Values estimated by a neural network for real and hypothetical materials (not calculations).

Q: What does ML-DD-RSH-CAM give for the Vac_Ag defect in Ag2ZnSiSe4 (Pmn21, No. 31) (remark: further charges may be stable)?
A: The acceptor ionization energy (0/-) is 0.07 eV.

Q: What does ML-r²SCAN+rVV10 with HSE06 band edges give for the S_Se defect in Mn3Se2S4 (P21/c, No. 14) (remark: further charges may be stable)?
A: The acceptor ionization energy (0/-) is 1.13 eV.

Task: estimate the ML-r²SCAN with HSE06 band edges result for the Ga_In defect in Cu2InBSe4 (I-4, No. 82) (remark: further charges may be stable).
Answer: acceptor ionization energy (0/-) 1.77 eV

Q: What does ML-HSE06 hybrid DFT give for the Ca_Sc defect in ScAlO3 (Pnma, No. 62) (remark: further charges may be stable)?
A: The acceptor ionization energy (0/-) is 0.46 eV.